# Machine-learning estimates for possibly hypothetical materials (not calculations)

[ML-r2SCAN+rVV10] glassy GeSiSbTe (atomic ratio Ge:Si:Sb:Te = 5:38:6:51) (remark: a learned potential made the glass): gravimetric density = 4.42 g/cm³
[ML-r2SCAN+rVV10] amorphous Si7Ge5Al40S48 (remark: a learned potential made the glass): gravimetric density = 2.64 g/cm³
[ML-r2SCAN+rVV10] glassy GeTeSeS (atomic ratio Ge:Te:Se:S = 21:19:10:50) (remark: a learned potential made the glass): gravimetric density = 3.51 g/cm³
[ML-r2SCAN+rVV10] glassy Si–Al–B–O–N (20.2 at.% Si, 14.1 at.% Al, 3.8 at.% B, 50.7 at.% O and 11.1 at.% N) (remark: a learned potential made the glass): gravimetric density = 2.61 g/cm³